## rock salt-type HfC(110) with a TiN(001) overlayer
ML-r²SCAN+rVV10 results
remark: this method failed a lab check
ideal work of separation (W_sep): 2.9 J m⁻²